Learned estimates of DFT results for real and hypothetical materials (not first-principles results):

With ML-r2SCAN, we obtain for P as a dilute alloying solute in hexagonal Ca [No. 194] a solution energy E_sol (elemental solute reference) of -2.06 eV. With ML-r2SCAN, we obtain for Si as a dilute alloying solute in tetragonal In [No. 139] a solution energy E_sol (elemental solute reference) of 1.24 eV. Calculations on Hf as a dilute alloying solute in hexagonal Re [No. 194] with ML-r2SCAN yield a solution energy E_sol (elemental solute reference) of 0.28 eV. Calculations on Al as a dilute alloying solute in tetragonal Ta [No. 141] with ML-r2SCAN yield a solution energy E_sol (elemental solute reference) of -0.49 eV. Calculations on Cu as a dilute alloying solute in hexagonal Fe [No. 194] with ML-r2SCAN yield a solution energy E_sol (elemental solute reference) of 0.43 eV. With ML-r2SCAN, we obtain for Fe as a dilute alloying solute in tetragonal Sn [No. 141] a solution energy E_sol (elemental solute reference) of 1.41 eV. Calculations on a dilute Co solute in Mo [Im-3m] with ML-r2SCAN yield a solution energy E_sol (elemental solute reference) of 0.89 eV. Calculations on Al as a dilute alloying solute in hexagonal Au [No. 194] with ML-r2SCAN yield a solution energy E_sol (elemental solute reference) of -0.83 eV. With ML-r2SCAN+rVV10, we obtain for Mn as a dilute alloying solute in rhombohedral Nb [No. 166] a solution energy E_sol (elemental solute reference) of 0.28 eV. Calculations on dilute substitutional N in hexagonal V [No. 194] with ML-r2SCAN+rVV10 yield a solution energy E_sol (elemental solute reference) of 0.87 eV. Calculations on Bi as a dilute alloying solute in cubic Cu [No. 225] with ML-r2SCAN yield a solution energy E_sol (elemental solute reference) of 1.93 eV. With ML-r2SCAN, we obtain for Rh as a dilute alloying solute in cubic Cr [No. 217] a solution energy E_sol (elemental solute reference) of -0.12 eV. Calculations on Cr as a dilute alloying solute in rhombohedral Sb [No. 166] with ML-r2SCAN+rVV10 yield a solution energy E_sol (elemental solute reference) of 1.01 eV. With ML-r2SCAN, we obtain for a dilute Sc solute in Pd [Fm-3m] a solution energy E_sol (elemental solute reference) of -3.69 eV. Calculations on Ir as a dilute alloying solute in tetragonal Ge [No. 141] with ML-r2SCAN yield a solution energy E_sol (elemental solute reference) of -0.15 eV. Calculations on Mo as a dilute alloying solute in hexagonal Tm [No. 194] with ML-r2SCAN yield a solution energy E_sol (elemental solute reference) of 1.38 eV. Calculations on W as a dilute alloying solute in cubic Al [No. 213] with ML-r2SCAN yield a solution energy E_sol (elemental solute reference) of 0.04 eV. Calculations on a dilute Ag solute in Pa [Fm-3m] with ML-r2SCAN yield a solution energy E_sol (elemental solute reference) of 0.39 eV. Calculations on Ru as a dilute alloying solute in hexagonal Rh [No. 194] with ML-r2SCAN yield a solution energy E_sol (elemental solute reference) of 0.02 eV. With ML-r2SCAN, we obtain for Y as a dilute alloying solute in hexagonal La [No. 194] a solution energy E_sol (elemental solute reference) of 0.16 eV. Calculations on Si as a dilute alloying solute in omega-Hf with ML-r2SCAN yield a solution energy E_sol (elemental solute reference) of -0.58 eV.